{"compound": "Ba3Zn3(TeO6)(AsO4)2", "space_group": "P321", "method": "ML-r2SCAN", "highest polar longitudinal frequency [cm-1]": 885}
{"compound": "Sr2Rh3Ir2Si4", "space_group": "Fmmm", "method": "ML-r2SCAN", "elastic constant (C13) [GPa]": 90}